Ba6Be3Al2Sb9Rh13 in P-4m2
functional: ML-r2SCAN meta-GGA
plasma frequency: 3.06 eV

AlNi2 in I4/mmm
functional: ML-r2SCAN meta-GGA
plasma frequency: 5.81 eV

Ir3La4Ge in Pmm2
functional: ML-r2SCAN meta-GGA
plasma frequency: 2.90 eV

Zr4BiS8 in R-3m
functional: ML-r2SCAN meta-GGA
plasma frequency: 2.57 eV

WAlO5 in P4/nmm
functional: ML-r2SCAN meta-GGA
plasma frequency: 1.57 eV

As6PtZn2 in C2/m
functional: ML-r2SCAN meta-GGA
plasma frequency: 2.20 eV

SnIrBa in P21/c
functional: ML-r2SCAN meta-GGA
plasma frequency: 1.91 eV

AlCu2YSi in I4mm
functional: ML-r2SCAN meta-GGA
plasma frequency: 5.86 eV

GaMg2YGe in I4mm
functional: ML-r2SCAN meta-GGA
plasma frequency: 4.35 eV

AlIn2Cu4Ba2 in I4/mmm
functional: ML-r2SCAN meta-GGA
plasma frequency: 4.48 eV

Ti3Bi4W8 in I-4
functional: ML-r2SCAN meta-GGA
plasma frequency: 2.29 eV

Ni3Ti8Ca6Sb3N9 in P4/mmm
functional: ML-r2SCAN+rVV10
plasma frequency: 2.55 eV

In3Te2S2 in C2/m
functional: ML-r2SCAN+rVV10, from the Fermi surface
direction-averaged plasma frequency: 3.27 eV

ScFe2Te2 in P-3m1
functional: ML-r2SCAN meta-GGA
plasma frequency: 1.90 eV

NbTaIrO7 in R3m
functional: ML-r2SCAN meta-GGA
plasma frequency: 1.05 eV

Sn2CoLa6 in Pmma
functional: ML-r2SCAN meta-GGA
plasma frequency: 1.77 eV

Ni3Fe2 in C2/m
functional: ML-r2SCAN meta-GGA
plasma frequency: 6.23 eV

PdRhCaSb2 in P4/nmm
functional: ML-r2SCAN meta-GGA
plasma frequency: 4.22 eV

In2TiHf in I41md
functional: ML-r2SCAN meta-GGA
plasma frequency: 2.87 eV

Sn9MgCa2 in P4/mmm
functional: ML-r2SCAN meta-GGA
plasma frequency: 5.14 eV

SnMoMn6 in Pm-3
functional: ML-r2SCAN meta-GGA
plasma frequency: 2.41 eV

Na2Al2GeSb in P4mm
functional: ML-r2SCAN meta-GGA
plasma frequency: 3.50 eV

La2Co3Ni7 in P6/mmm
functional: ML-r2SCAN meta-GGA
plasma frequency: 3.09 eV

SnPd9Hf2 in P4/mmm
functional: ML-r2SCAN meta-GGA
plasma frequency: 2.30 eV